{"formula": "HfSi2N4", "sg": "Pnma", "xc": "ML-r2SCANh", "formation energy [eV/atom]": -1.40}
{"formula": "B2P2O7F2", "sg": "C2", "xc": "ML-DFT-r2SCAN", "formation energy [eV/atom]": -2.55}
{"formula": "ordered Al0.6Ga0.4", "sg": "R-3m", "xc": "ML-DFT-r2SCAN", "formation energy [eV/atom]": 0.09}
{"formula": "ordered W0.5Mo0.5SeS", "sg": "Pm", "xc": "ML-r2SCAN+rVV10", "formation energy [eV/atom]": -0.83}
{"formula": "Al4CoLaGe2", "sg": "P-3", "xc": "ML-DFT-r2SCAN", "formation energy [eV/atom]": -0.48}
{"formula": "Sc3SeS3", "sg": "Cc", "xc": "ML-DFT-r2SCAN", "formation energy [eV/atom]": -2.13}
{"formula": "ZrBiS2", "sg": "Imm2", "xc": "ML-DFT-r2SCAN", "formation energy [eV/atom]": -1.23}
{"formula": "AuZnF6", "sg": "P21/c", "xc": "ML-r2SCAN+D4", "formation energy [eV/atom]": -1.61}
{"formula": "Bi3AsSe3", "sg": "Pm", "xc": "ML-r2SCAN+rVV10", "formation energy [eV/atom]": -0.29}
{"formula": "FeCo3Cs2Te4", "sg": "P1", "xc": "ML-DFT-r2SCAN", "formation energy [eV/atom]": -0.40}
{"formula": "Ir2Sn3Ga15Sc8Y2", "sg": "Cm", "xc": "ML-DFT-r2SCAN", "formation energy [eV/atom]": -0.68}
{"formula": "Ca2Co2SnC", "sg": "Immm", "xc": "ML-DFT-r2SCAN", "formation energy [eV/atom]": -0.22}